Learned estimates of DFT results for materials that may not exist (not first-principles results).

formula & space group & method & ν$_d$ \\
\hline
AlInMgTeSe$_3$ & No. 1 & ML-r²SCAN+rVV10 shifted to the HSE06 gap & 9.4 \\
La$_5$Bi$_3$O$_{12}$ & No. 230 & ML-r²SCAN shifted to the HSE06 gap & 19.9 \\